Al2GeSiTe6 (Cc), (110) surface by ML-r2SCAN+rVV10 => ionization potential (IP) 5.36 eV
Ca27O26Se (F-43m, #216), (110) slab by ML-r2SCAN => ionization potential (IP) 3.64 eV
FeO3Ti (R-3, #148), (01-18) slab by ML-r2SCAN+rVV10 => ionization potential (IP) 4.26 eV
BaS3Ti (Cc, #9), (221) slab by ML-r2SCAN+rVV10 => ionization potential (IP) 5.52 eV
Ba3F2Te4 (P-3m1, #164), (10-11) slab by ML-r2SCAN+rVV10 => ionization potential (IP) 4.29 eV
BeCN2 (Pbcm, #57), (001) slab by ML-r2SCAN => ionization potential (IP) 5.81 eV
CdMg2O3 (Cmc21), (010) surface by ML-r2SCAN => ionization potential (IP) 5.79 eV
CaLuO4Y (Pnma, #62), (301) slab by ML-r2SCAN => ionization potential (IP) 5.26 eV